Surrogate-model predictions

| formula | symmetry | case | theory | remark | result |
|---|---|---|---|---|---|
| 4H-silicon carbide | #186 | chlorine atom occupying a carbon lattice site complexed with vanadium in an interstitial position | ML-predicted DFT-HSE06 | - | binding energy of the complex for neutral defects (isolated defects minus complex) 1.83 eV |
| monoclinic ZrO2 | P21/c | Re on Zr's site next to interstitial Cu | ML-predicted DFT-HSE06 | - | binding energy of the complex for Re_Zr[-1] + Cu_i[-1] ⇌ (Re_Zr-Cu_i)[-2] (isolated defects minus complex) 0.84 eV |
| wurtzite gallium nitride | #186 | boron-barium pair (B_Ga–Ba_Ga) | ML-predicted DFT-HSE06 | shallow levels aren't counted | (+1/0) donor level above the valence band 0.64 eV |
| polar orthorhombic hafnium oxide | #29 | barium-molybdenum pair (Ba_Hf–Mo_Hf) | surrogate DFT-HSE06 | - | binding energy of the complex for E_F at the CBM (isolated defects minus complex) -1.09 eV |
| alpha-alumina | #167 | beryllium-chlorine pair (Be_Al–Cl_O) | surrogate DFT-HSE06 | - | binding energy of the complex for Be_Al[+1] + Cl_O[+1] ⇌ (Be_Al-Cl_O)[+2] (isolated defects minus complex) 1.16 eV |
| GeO2 | P42/mnm | S migration by the interstitial mechanism, rutile, charge 0 | estimated DFT-r2SCAN | - | migration barrier 0.9 eV |
| A-type lanthanum oxide | - | carbon-nitrogen pair (C_La–N_O) | ML-predicted DFT-HSE06 | - | binding energy of the complex for C_La[+1] + N_O[+7] ⇌ (C_La-N_O)[+8] (isolated defects minus complex) 1.64 eV |
| germanium-I | - | silver-boron pair (Ag_Ge–B_Ge) | surrogate DFT-HSE06 | shallow levels aren't counted | (0/-1) acceptor level above the valence band 0.11 eV |
| C | Fd-3m | F on C's site next to Sn on C's site | ML-predicted DFT-HSE06 | - | binding energy of the complex for neutral defects (isolated defects minus complex) 4.18 eV |
| SnO (tin monoxide) | #129 | carbon interstitial migration, tetragonal, doubly positive | ML-predicted DFT-r2SCAN | - | migration barrier 1.05 eV |
| cassiterite (tin dioxide) | - | gallium atom occupying a tin lattice site complexed with vanadium in an interstitial position | ML-DFT-HSE06 | shallow levels aren't counted | (+2/+1) double donor level below the conduction band 0.32 eV |
| c-silicon | - | chlorine-carbon pair (Cl_Si–C_i) | surrogate DFT-HSE06 | shallow levels aren't counted | (0/-1) acceptor level above the valence band 1.02 eV |